Estimated by a model fitted to DFT

estimated HSE06 run on c-In2O3, complex of substitutional hafnium on the indium sublattice and a Na_i interstitial finished: charge-neutral pair binding energy = -0.32 eV
surrogate HSE06 run on diamond-cubic Ge (Fd-3m), As substituting for Ge paired with a Cu interstitial finished: binding energy (positive if they attract) (between neutral defects) = 0.1 eV
ML-estimated HSE06 run on crystalline InGaZnO4, with Ga and Zn ordered in rows, K interstitial beside Mn substituting for Zn finished: complex binding energy for total charge +1 = 0.06 eV
estimated HSE06 run on monoclinic HfO2, Mg_Hf substitutional defect adjacent to the K-on-Hf substitution (remark: shallow levels aren't counted) finished: transition level below conduction band (-1/-3) = 4.02 eV
ML-predicted HSE06 run on zinc-blende GaSb, interstitial C next to interstitial H finished: binding energy (positive if they attract) (between neutral defects) = 1.32 eV
ML-predicted HSE06 run on wurtzite BeO, Be at an O site next to substitutional Hf on the Be sublattice finished: binding energy for all-neutral constituents = 7.87 eV
ML-estimated HSE06 run on ZB GaAs, complex of Y at a site normally held by Ga and substitutional Te on the As site at nearest-neighbour separation finished: complex binding energy, Te_As(+1) + Y_Ga(0) → Te_As–Y_Ga(+1) = 0.05 eV
surrogate HSE06 run on beta-Si3N4 (P63/m), 1NN complex of Sn substituting for Si with the Al_Si substitutional defect finished: neutral complex dissociation energy = 0 eV